Estimates for ideal, clean interfaces

Pm-3m Ti3AlC(100) on P63/mmc Zr2InN(0001)
functional: ML-estimated r2SCAN+rVV10
work of separation: 4.01 J/m²

Sr(0001) grown on Er2O2Se(0001)
functional: ML-estimated r2SCAN+rVV10
remark: this method failed a lab check: work of separation
work of separation: 1.13 J/m²

ZnO(10-10) grown on ZnPtF6(01-12)
functional: ML-estimated r2SCAN+rVV10
work of separation: 0.73 J/m²

Cu2ZnSnS4(001) grown on cubic PbTiO3(100)
functional: ML-estimated r2SCAN+rVV10
work of separation: 1.19 J/m²